Estimated by a model fitted to DFT

At the ML-estimated r2SCAN+rVV10 level, Pm-3m HoHg(110) on P63/mmc WSe2(0001) (remark: this method failed a lab check: work of separation) shows a work of separation of 0.99 J/m^2.

According to ML-estimated r2SCAN+rVV10, P6/mmm ScB2(10-11) on R-3m NiBr2(0001) (remark: this method failed a lab check: work of separation) has a work of separation of 0.54 J/m^2.

At the ML-estimated r2SCAN+rVV10 level, a tetragonal NbRu(110)/rhombohedral NaInS<sub>2</sub>(10-14) stack (remark: this method failed a lab check: work of separation) shows a work of separation of 2.12 J/m^2.

According to ML-estimated r2SCAN+rVV10, a cubic ruthenium aluminide (100)/cubic niobium nitride (100) stack has a work of separation of 5.95 J/m^2.

At the ML-estimated r2SCAN+rVV10 level, a monoclinic CaGa<sub>4</sub>O<sub>7</sub>(110)/rhombohedral indium fluoride (11-20) stack shows a work of separation of 1.95 J/m^2.

According to ML-estimated r2SCAN+rVV10, Fm-3m KCl(100) on I4/mmm Sr3Ti2O7(001) has a work of separation of 0.36 J/m^2.

At the ML-estimated r2SCAN+rVV10 level, Pnma ZrGe(010) on P42/mnm IrO2(100) shows a work of separation of 3.95 J/m^2.

At the ML-estimated r2SCAN+rVV10 level, a cubic MgPd(110)/cubic lanthanum oxide (110) stack (remark: this method failed a lab check: work of separation) shows a work of separation of 1.07 J/m^2.

At the ML-estimated r2SCAN+rVV10 level, an orthorhombic perovskite SRO(010)/cubic YZn(100) stack shows a work of separation of 5.39 J/m^2.

At the ML-estimated r2SCAN+rVV10 level, an antifluorite potassium sulfide (110)/tetragonal InGaSb<sub>2</sub>(112) [zincblende (110)] stack shows a work of separation of 0.45 J/m^2.

According to ML-estimated r2SCAN+rVV10, an orthorhombic platinum digermanide (101)/cubic calcium selenide (100) stack (remark: this method failed a lab check: work of separation) has a work of separation of 0.68 J/m^2.

According to ML-estimated r2SCAN+rVV10, a face-centered cubic silver(100)/zircon-type calcium chromate (101) stack (remark: this method failed a lab check: work of separation) has a work of separation of 0.64 J/m^2.